* Rb2PbSnBr6 [P21/c]: ML-r2SCAN+rVV10 effective mass of electrons 0.37 m_0
* AgNb2O6 [Cc]: ML-r2SCAN effective mass of electrons 4.9 m_0
* Cr2NbPaTe4O16 [C2/c, #15]: ML-r2SCAN+U effective mass of electrons 5.3 m_0
* ordered Rb0.8Na1.2Si0.6Ge0.4S3 [I4/mmm, #139]: ML-r2SCAN+rVV10 effective mass of electrons 0.93 m_0
* CsAs4O6At [P6/mmm, #191]: ML-r2SCAN+rVV10 effective mass of electrons 0.44 m_0
* Bi2Ba3Se6 [R-3m]: ML-r2SCAN+rVV10 effective mass of electrons 0.29 m_0
* ZnMgNH [Pnma, #62]: ML-r2SCAN effective mass of electrons 0.28 m_0
* Mn2MgSe3 [P6_3/mcm, #193]: ML-r2SCAN effective mass of electrons 1.05 m_0
* C6H13Rh3O2Se [P-1, #2]: ML-r2SCAN+rVV10 effective mass of electrons 3.7 m_0
* C15H12O2S [P-1]: ML-r2SCAN+rVV10 effective mass of electrons 6.2 m_0
* K2V12Cd5SeO39 [Fdd2]: ML-r2SCAN effective mass of electrons 11.5 m_0
* C12H6N2O2Se2 [P2_1/c, #14]: ML-r2SCAN+rVV10 effective mass of electrons 3.9 m_0
* InSrBaO3Cl [P4/nmm, #129]: ML-r2SCAN+rVV10 effective mass of electrons 0.39 m_0
* Hg3In2Na3Ba3Sb5 [Cmc2_1, #36]: ML-r2SCAN+rVV10 effective mass of electrons 0.245 m_0
* Y4Te3S4 [C2/m, #12]: ML-r2SCAN+rVV10 effective mass of electrons 0.50 m_0
* CaMgH2Cl2 [P4mm]: ML-r2SCAN effective mass of electrons 0.58 m_0
* Zn3V4Lu6Ba9O37 [P-3m1, #164]: ML-r2SCAN effective mass of electrons 5.3 m_0
* Nb2AlTlBr16 [I-42d]: ML-r2SCAN+rVV10 effective mass of electrons 2.60 m_0
* In4Rb2O7 [P-31m, #162]: ML-r2SCAN effective mass of electrons 0.268 m_0
* Ac2CaSe4O12 [P2_1/c, #14]: ML-r2SCAN effective mass of electrons 3.7 m_0
* RhCoLa2O6 [P2_1/c, #14]: ML-r2SCAN+U effective mass of electrons 1.96 m_0
* InSc3O6 [Ia-3, #206], carriers: electrons: ML-HSE06 with spin-orbit coupling where it matters, over all directions effective mass of electrons 0.55 m_0
* TaHfTh2ON5 [Pc, #7]: ML-r2SCAN effective mass of electrons 0.70 m_0
* TiLa2CoO6 [R3, #146]: ML-r2SCAN+U effective mass of electrons 7.3 m_0